Estimated by a model fitted to DFT

C-type Y$_2$O$_3$, Ge-on-Y substitution neighboring a Mn-on-Y substitution by ML-hybrid DFT (HSE06) -> binding energy ((Ge(Y)–Mn(Y))⁰ from Ge(Y)⁺¹ + Mn(Y)⁻¹, positive means attraction) 0.58 eV